Estimates, from a fitted model

# ML-estimated fundamental band gap [eV]; ML-estimated room-temperature thermal conductivity [W/m·K]
Ge2H6Se is 4.23 3.99
ZnOP₀.₀₇₈₄V₀.₀₀₁₆ is 3.21 8.2
GeCaS₃ is 2.91 1.69
Ga0.9979Co0.0021P is 2.27 73
Mg0.86Ca0.14S is 4.71 3.96
Cd₄Te₂.₈₅Se₀.₁₅S is 1.48 1.88
Ca₂SbCN₄ is 3.18 4.28
Bi₁.₇₅Sb₀.₂₅Te₂.₁Se₀.₉ is 0.24 0.84
InAg₁.₇₅Sb₅.₇₅S₅.₅Se₅.₅ is 1.21 0.61
Sr₂NiSO₆ is 4.07 2.59
Br₄Na₂Sn [P4/mmm] is 2.65 0.54
Mo0.93W0.07S0.28O1.72 is 1.60 10.7
CdIn4Sb4Se is 0.33 3.06
BaIn₂SiSe₆ is 2.36 0.54
LiZnAlO₃ is 5.33 7.8
Ti₀.₅V₁.₅O₃ is 0.13 5.3